Estimates, from a fitted model

The accepted ML-estimated linear thermal expansion coefficient of SmMo<sub>2</sub> is 7.6 10⁻⁶/K.
In Sn<sub>1.15</sub>Pb<sub>1.85</sub>O<sub>4</sub>, ML-estimated linear thermal expansion coefficient is 13.5 10⁻⁶/K.
Parameter used for Ca0.74Rh0.26 — ML-estimated linear thermal expansion coefficient: 22.8 10⁻⁶/K